Properties predicted by machine learning for real and hypothetical materials (not first-principles results):

crystal	functional	remark	dielectric constant κ (static)
Sb$_{37}$Ge$_{31}$S$_{20}$Te$_{12}$ glass	ML-r2SCAN meta-GGA	a learned potential made the glass	31.3
48Nb$_2$O$_5$-37.4ZrO$_2$-14.6La$_2$O$_3$ glass (mol%)	ML-r2SCAN meta-GGA	a learned potential made the glass	23.3